ML estimates for real and hypothetical materials (not simulated directly).

Formula  Symmetry  System  Functional  Remark  Result
Co3TaCa2  #65  -  ML-r2SCAN  -  bulk modulus 68 GPa
Fe2USiC  #1  -  ML-r2SCAN  -  energy of formation -0.26 eV per atom
Tc2Nb4O17  #150  -  ML-r2SCAN  -  static permittivity 27.1
KS2  #66  -  ML-r2SCAN  -  energy of formation -0.78 eV per atom
(111) Zn4NiFe5 surface  #123  -  ML-r2SCAN  -  surface energy 1.91 J/m²
Pt  Fm-3m  dilute Ni solute  ML-r2SCAN  -  heat of solution from its element -0.39 eV
BeO (10-10)/Ba2HfS4 (001)  -  -  ML-r2SCAN+rVV10  this method failed a lab check  work of separation 0.72 J/m²
(0001) Y6TeO12 surface  #148  -  ML-r2SCAN+rVV10  -  ionization potential 6.35 eV